Rough figures, taken from calculations and perturbed at random

We ran approximate hybrid DFT (HSE06) on the (P_{Si} + As_{Si}) complex in elemental silicon (Si) and found that its complex binding energy (isolated defects minus complex) for As_{Si} (q = +1) + P_{Si} (q = +1) → (As_{Si}–P_{Si}) (q = +2) is -0.43 eV.
When B on N's site next to a vacancy of N in h-BN [P63/mmc] is calculated with approximate hybrid DFT (HSE06), the complex binding energy (isolated defects minus complex) for B_{N} (q = 0) + V_{N} (q = 0) → (B_{N}–V_{N}) (q = 0) is 1.88 eV.
When the Si_{Hf} defect in monoclinic hafnium dioxide is calculated with approximate hybrid DFT (HSE06) (remark: some electrons of Si_Hf(-2) may be the host's own), the charge-state transition level (2-/-) referenced to the VBM is 5.18 eV.
When the (H_{i} + In_{Ga}) complex in gallium(III) nitride (GaN) is calculated with approximate hybrid DFT (HSE06), the complex binding energy (isolated defects minus complex) for Fermi level at the valence band maximum is 0.08 eV.
When the (V_{In} + Si_{In}) complex in indium(III) phosphide (InP) is calculated with approximate hybrid DFT (HSE06) (remark: Si_In–v_In(+1) can rearrange into a lower defect; the host may rearrange around Si_In–v_In(+1); Si_In–v_In can rearrange into a lower defect; v_In(0) can rearrange into a lower defect; the host may rearrange around v_In(0); v_In can rearrange into a lower defect), the complex binding energy (isolated defects minus complex) for Si_{In} (q = +1) + V_{In} (q = 0) → (Si_{In}–V_{In}) (q = +1) is 0.21 eV.
When interstitial La (La_{i}) diffusion in bixbyite indium sesquioxide [Ia-3, cubic] (+3 charge state) is calculated with approximate DFT (r2SCAN), the energy barrier for three-dimensional migration is 2.54 eV.
We ran approximate hybrid DFT (HSE06) on the (H_{i} + Si_{Y}) complex in cubic yttrium(III) oxide [Ia-3, cubic] and found that its charge-state transition level (0/2+) referenced to the VBM is 3.45 eV.
We ran approximate hybrid DFT (HSE06) on the (Zn_{Al} + Mg_{Al}) complex in alpha-aluminium oxide [R-3c, rhombohedral] and found that its charge-state transition level (2-/-) referenced to the VBM is 1.31 eV.
When C on N's site next to Ca on Al's site in wurtzite AlN [P63mc] is calculated with approximate hybrid DFT (HSE06), the charge-state transition level (-/0) referenced to the VBM is 1.73 eV.
We ran approximate hybrid DFT (HSE06) on the (N_{C} + N_{C}) complex in 4H-carborundum and found that its complex binding energy (isolated defects minus complex) for neutral pair from neutral constituents is 0.12 eV.
When the (H_{i} + Sn_{Ge}) complex in zinc-blende Si0.5Ge0.5 (an ordered alloy) is calculated with approximate hybrid DFT (HSE06) (remark: Sn_Ge(0) can rearrange into a lower defect), the complex binding energy (isolated defects minus complex) for neutral pair from neutral constituents is 0.32 eV.